{"formula": "film of ε-Cu15Si4(100) on Cs2Te(001) [Pnma]", "xc": "ML-r2SCAN+rVV10 with HSE06 band edges", "remark": "this method failed a lab check", "electron barrier [eV]": 1.1}
{"formula": "lead(II) metavanadate", "sg": "Pbcn", "xc": "ML-r2SCAN+U", "bulk modulus [GPa]": 94}
{"formula": "K3AlSbF9", "sg": "R3m", "xc": "ML-r2SCAN+rVV10", "bulk modulus [GPa]": 40}
{"formula": "trigonal TiS2(0001)/cubic PbS(100) interface", "xc": "ML-r2SCAN+rVV10", "remark": "this method failed a lab check", "work of separation [J/m²]": 0.5}
{"formula": "Cu2Mg2TcO6", "sg": "C2/m", "xc": "ML-r²SCAN", "static dielectric constant": 10}
{"formula": "MgScMn8In2", "sg": "R3m", "xc": "ML-r²SCAN", "bulk modulus [GPa]": 62}
{"formula": "FeGaO4", "sg": "I41md", "xc": "ML-r2SCAN+U", "plasma frequency [eV]": 1.1}
{"formula": "MgCd7O8", "sg": "F-43m", "case": "O diffusing interstitially, path: the easiest", "xc": "ML-HSE06 on a learned potential's paths", "migration barrier [eV]": 1.3}
{"formula": "Sc8Ta3Ti4AgN13", "sg": "P4/mmm", "case": "neutral N vacancy, N-rich", "xc": "ML-r²SCAN", "formation energy [eV]": 2.1}
{"formula": "AlAs(001)–Ir2Si interface", "xc": "ML-r2SCAN with HSE06 band edges", "remark": "this method failed a lab check", "electron barrier [eV]": 0.9}
{"formula": "InAlP2(001)–Ba interface", "xc": "ML-r²SCAN", "interface energy [J/m²]": -1.9}
{"formula": "K4Nb2Cu2Ag2S9", "sg": "P-1", "xc": "ML-r2SCAN+rVV10", "hole mass [m_e]": 3.0}
{"formula": "ScCoSiIr4Pd", "sg": "Pnma", "xc": "ML-r²SCAN", "mean linear thermal expansion at 300 K [ppm/K]": 8}
{"formula": "MgAuF5", "sg": "P-1", "case": "(032) surface, from the bulk band edges", "xc": "ML-HSE06", "ionization potential [eV]": 10.5}
{"formula": "Ba9Ca6Si10Ge5O45", "sg": "Pbcn", "xc": "ML-r²SCAN", "formation energy [eV per atom]": -3.0}
{"formula": "amorphous Ta37Si47Ca16", "xc": "ML-r²SCAN", "remark": "a learned potential made the glass", "density [g/cm³]": 7.5}